Learned estimates of DFT results for real and hypothetical materials:

crystal  space group  system  functional  remark  result
Na₂CuRhF₁₀  Ccce  -  ML-r2SCAN  -  m_e* 12.8 m_0
KErS₂O₈  I4̄  -  ML-r2SCANh  -  low-frequency dielectric constant 8.8
a-ZrWB (atomic ratio Zr:W:B = 65:15:20)  -  -  ML-r2SCAN  a learned potential made the glass  gravimetric density 7.92 g/cm³
BTe  P6₃/mmc  -  ML-r2SCAN and r2SCAN+rVV10  -  low-frequency dielectric constant 8.8
B₂OS₂  P6₃/mmc  (112̄2) surface plane, from the bulk band edges  ML-r2SCAN  -  ionisation energy 6.74 eV
ML PtSe₂/Cd (101̄0)  -  -  ML-r2SCAN+rVV10  -  work per unit area to rigidly separate the interface 0.50 J/m2
amorphous Si74La24Zr2 oxide  -  -  ML-r2SCAN+rVV10  a learned potential made the glass  gravimetric density 3.45 g/cm³
amorphous SiO₂/HfO₂ gate stack with 75% Cs–25% Ho oxide dipole layer  -  -  ML-r2SCAN  a learned potential made the glass; this method failed a lab check; the HfO2 is largely crystalline  Vth change -1.754 V
C₅H₁₃N₃O₄S  P1̄  (110) surface plane  ML-r2SCAN+rVV10  -  ionisation energy 5.72 eV
NaCaF5  P-1  -  ML-HSE06  -  estimated band gap 4.17 eV
ML PtSe₂/In (101)  -  -  ML-r2SCAN+rVV10  -  work per unit area to rigidly separate the interface 0.56 J/m2
Mn₂Nb₂O₇  C2/m  -  ML-HSE06  -  estimated band gap 3.51 eV
MoNi₄/AlGaAs₂ (110)  -  -  ML-r2SCAN  -  specific interface energy γ_i 0.85 J/m2
SnSi₂O₅  I4₁/amd  -  ML-r2SCAN+rVV10  -  heat of formation -2.57 eV atom⁻¹
Ag4BrClI2  Pmmn  -  ML-r2SCAN  -  hole effective mass m_h* 0.90 m_0
amorphous Lu0.9Sr0.1O1.45 on GaN  -  -  ML-r2SCAN with hybrid band edges  a learned potential made the glass; this method failed a lab check  conduction band offset (CBO, Lu₀.₉Sr₀.₁O₁.₄₅ minus GaN) 1.40 eV
CsY₂BiO₆  R3̄  -  ML-r2SCAN  -  r2SCAN electronic dielectric constant 3.43
BaMg₆Si₂  C2/m  -  ML-r2SCAN  -  bulk modulus B_0 42.4 GPa
RhIr3  I4/mmm  (116) surface  ML-r2SCAN  -  surface energy σ 2.76 J/m2
Pt₃Zn/6H-SiC (0001)  -  -  ML-r2SCAN with HSE06 band edges  this method failed a lab check  Schottky barrier height for electrons 1.64 eV
non-crystalline Zn₂₇.₇Sn₁₀.₂Hf₄.₇O₅₇.₄  -  -  ML-r2SCAN+rVV10  a learned potential made the glass  gravimetric density 6.52 g/cm³
Y₂MnCu₂  P4/mbm  (210) surface plane  ML-r2SCAN  -  work function 3.40 eV
MoN on GaN(000-1)  -  -  ML-r2SCAN  -  specific interface energy γ_i -2.00 J/m2
non-crystalline GeAs (atomic ratio Ge:As = 48:52)  -  -  ML-r2SCAN  a learned potential made the glass  zero-frequency dielectric constant 20.8
RuP₂  P6̄m2  S_P center  ML-r2SCAN+rVV10 with HSE06 band edges  further charges may be stable  ε(0/1+) − E_v 1.12 eV
InₓGa₁₋ₓAs (x = 0.4375)/GaAs₁₋ₓSbₓ (x = 0.4375), coherently strained to (001)-oriented GaAs  -  -  ML-HSE06 + spin-orbit coupling  this method failed a lab check  E_v(In₀.₄₃₇₅Ga₀.₅₆₂₅As) - E_v(GaAs₀.₅₆₂₅Sb₀.₄₃₇₅) -0.42 eV
a-Zr₀.₇Sr₀.₃O₁.₂₄N₀.₃₁ gate dielectric on ML WSe₂  -  -  ML-r2SCAN with hybrid band edges  a learned potential made the glass; this method failed a lab check  conduction band offset (CBO, Zr₀.₇Sr₀.₃O₁.₂₄N₀.₃₁ minus WSe₂) 2.22 eV
Ca2Ni6SiP  R-3m  -  ML-r2SCAN  -  estimated band gap 0.00 eV
Na₅Ga₃Ni₇PtO₂₂  R3̄m  (101̄1) surface plane  ML-r2SCAN  -  ionisation energy 4.65 eV
ScGaO₃  C2/m  -  ML-r2SCAN+rVV10  -  heat of formation -3.02 eV atom⁻¹
NiZn/Ge (001)  -  -  ML-r2SCAN with HSE06 band edges  this method failed a lab check  Schottky barrier height for electrons 0.53 eV
non-crystalline W₁₉.₆Zn₇.₁In₃O₇₀.₃  -  -  ML-r2SCAN+rVV10  a learned potential made the glass  gravimetric density 5.81 g/cm³